Learned estimates of DFT results for known or invented materials (not first-principles results).

With ML-r²SCAN, we obtain for Ta4Ga (P21/m) a predicted band gap of 0.0 eV. Calculations on glassy Ge0.13Si0.19Sb0.3S0.38 with ML-r2SCAN+D3 (remark: a learned potential made the glass) yield a predicted gap without tail states of 1.5 eV.